# Neural-network predictions for materials that may not exist (not simulated directly)

The interchange of one Sb atom and one Te atom in antimony telluride (P2₁/m, monoclinic) (charge: 0) was studied in ML-r2SCAN+rVV10, where its total energy change on exchanging the positions of two nearby atoms equals 0.83 eV.
amorphous 47.6ZrO₂-44.3HfO₂-8.1Y₂O₃ (mol%) was studied in ML-r2SCAN+rVV10 (remark: a learned potential made the glass), where its density ρ equals 7.11 g/cc.
NaSbTe₂ (Fd3̄m, cubic) was studied in ML-r2SCAN and r2SCAN+rVV10, where its optical permittivity ε_opt equals 14.4.
amorphous In65Zn31Al4 oxide was studied in ML-r2SCAN+rVV10 (remark: a learned potential made the glass), where its modulus of elasticity equals 105 GPa.
Within ML-r²SCAN, Cu₃Ir₆Mn₅Nb₄ (P4/mmm, tetragonal) is found to have an ωp of 2.93 eV.
Within ML-r2SCAN with HSE06 band edges, the Cl_O defect in tritin tetroxide (P4₂/mbc, tetragonal) (Δμ at the growth limit of lowest defect ΔHf) (remark: further charges may be stable) is found to have a formation energy (EF = Eg/2) of 1.50 eV.
Within ML-RPBE, the (010) surface of CuMnPu2O8 (Cmmm) is found to have an E_ads of CH₃ (RPBE) of 0.38 eV.
Within ML-r2SCAN with hybrid band edges, a Hf₀.₇La₀.₃O₁.₅₉N₀.₁₈/GaN stack (remark: a learned potential made the glass; this method failed a lab check) is found to have an electron injection barrier of 1.66 eV.